formula & space group & functional & density [g/cm³] \\
\hline
orthorhombic HfTa$_{3}$Mn$_{2}$ & Fmm2 & ML-DFT-r2SCAN & 13.9 \\